Values estimated by a neural network for materials that may not exist (not simulated directly).

At the ML-r2SCAN+rVV10 level, P-3m1 SnSe2(0001) on P3121 GaPO4(10-12), fit 2 (remark: this method failed a lab check) shows a work of separation of 0.36 J/m².

At the ML-r2SCAN+rVV10 level, fcc Pt(111) deposited on cubic Ir(100), lattice match 2 (remark: this method failed a lab check) shows a work of separation of 5.23 J/m².

At the ML-r2SCAN+rVV10 level, cubic V₃Ge(111) deposited on tetragonal BaAu₂O₄(112) (remark: this method failed a lab check) shows a work of separation of 5.97 J/m².

According to ML-r2SCAN+rVV10, tetragonal CuGaSe₂(103) deposited on cubic CsF(100) (remark: this method failed a lab check) has a work of separation of 0.27 J/m².

According to ML-r2SCAN+rVV10, cubic KCl(100) deposited on 6H SiC(101̄0) (remark: this method failed a lab check) has a work of separation of 0.57 J/m².

According to ML-r2SCAN+rVV10, Im-3m Ra(111) on Pmmn TaNi3(100), fit 4 (remark: this method failed a lab check) has a work of separation of 1.99 J/m².

According to ML-r2SCAN+rVV10, hexagonal NbSe₂(0001) deposited on cubic CdSe(100) (remark: this method failed a lab check) has a work of separation of 0.37 J/m².

According to ML-r2SCAN+rVV10, P63/mmc Zr(10-10) on P63/mmc GaSe(0001) (remark: this method failed a lab check) has a work of separation of 1.95 J/m².

According to ML-r2SCAN+rVV10, monoclinic MoO₂(010) deposited on α-W(111), lattice match 4 (remark: this method failed a lab check) has a work of separation of 3.04 J/m².

According to ML-r2SCAN+rVV10, Fm-3m Ca(111) on Pm-3m CuAu3(110) (remark: this method failed a lab check) has a work of separation of 3.04 J/m².

At the ML-r2SCAN+rVV10 level, monoclinic HfTe₃(001) deposited on orthorhombic RuB₂(001) (remark: this method failed a lab check) shows a work of separation of 1.47 J/m².

According to ML-r2SCAN+rVV10, cubic KMgF₃(100) deposited on NaCl-type LiH(100) (remark: this method failed a lab check) has a work of separation of 0.78 J/m².

According to ML-r2SCAN+rVV10, cubic MgAl₂O₄(100) deposited on bcc K(110) (remark: this method failed a lab check) has a work of separation of 1.29 J/m².

According to ML-r2SCAN+rVV10, orthorhombic Cu₃Sn(100) deposited on monoclinic ZrO₂(110), lattice match 2 (remark: this method failed a lab check) has a work of separation of 0.94 J/m².

According to ML-r2SCAN+rVV10, orthorhombic FeSe₂(010) deposited on rhombohedral YOF(0001) (remark: this method failed a lab check) has a work of separation of 0.37 J/m².

According to ML-r2SCAN+rVV10, P42/mnm MoO2(100) on P4/nmm BaHBr(001) (remark: this method failed a lab check) has a work of separation of 0.28 J/m².

According to ML-r2SCAN+rVV10, cubic NaCl(110) deposited on hexagonal CaAgAs(0001) (remark: this method failed a lab check) has a work of separation of 0.71 J/m².

At the ML-r2SCAN+rVV10 level, orthorhombic TiSi(001) deposited on chalcopyrite ZnSnSb₂(101) (remark: this method failed a lab check) shows a work of separation of 1.42 J/m².

According to ML-r2SCAN+rVV10, P6/mmm SrPd5(10-10) on I4/mmm Sr4P2O(001) (remark: this method failed a lab check) has a work of separation of 2.14 J/m².

According to ML-r2SCAN+rVV10, L12 NbRh₃(111) deposited on cubic InP(110) (remark: this method failed a lab check) has a work of separation of 2.91 J/m².

At the ML-r2SCAN+rVV10 level, F-43m ZnSe(100) on P3221 CaIr2P2(10-10) (remark: this method failed a lab check) shows a work of separation of 1.30 J/m².

At the ML-r2SCAN+rVV10 level, Fm-3m HfO2(111) on I4/mcm TiSb2(112) (remark: this method failed a lab check) shows a work of separation of 0.96 J/m².

At the ML-r2SCAN+rVV10 level, trigonal SrMg₂Bi₂(101̄1) deposited on M'-GdTaO₄(010) (remark: this method failed a lab check) shows a work of separation of 0.60 J/m².

According to ML-r2SCAN+rVV10, cubic SrTiO₃(100) deposited on hexagonal LiPd(101̄0), lattice match 2 (remark: this method failed a lab check) has a work of separation of 1.75 J/m².

At the ML-r2SCAN+rVV10 level, I4/m Ba2CaWO6(112) on Pnma BaCu2Se2(001) (remark: this method failed a lab check) shows a work of separation of 1.21 J/m².

At the ML-r2SCAN+rVV10 level, cubic Ir(111) deposited on hexagonal Ti(0001) (remark: this method failed a lab check) shows a work of separation of 6.73 J/m².

At the ML-r2SCAN+rVV10 level, I4/m Hf5Te4(100) on Fd-3m Ge(110), fit 2 (remark: this method failed a lab check) shows a work of separation of 1.00 J/m².

According to ML-r2SCAN+rVV10, hexagonal SrIn₂P₂(0001) deposited on hexagonal BaNiO₃(101̄0) (remark: this method failed a lab check) has a work of separation of 1.09 J/m².

At the ML-r2SCAN+rVV10 level, C40 NbGe₂(101̄0) deposited on C-type Lu₂O₃(110) (remark: this method failed a lab check) shows a work of separation of 1.71 J/m².

At the ML-r2SCAN+rVV10 level, Pnma K2SO4(010) on C2/c SrSiO3(100), fit 2 (remark: this method failed a lab check) shows a work of separation of 0.75 J/m².

At the ML-r2SCAN+rVV10 level, cubic TmMg(110) deposited on cubic TiCoSb(110) (remark: this method failed a lab check) shows a work of separation of 2.78 J/m².

At the ML-r2SCAN+rVV10 level, cubic LaAlO₃(110) deposited on tetragonal Bi₂OS₂(001), lattice match 2 (remark: this method failed a lab check) shows a work of separation of 0.63 J/m².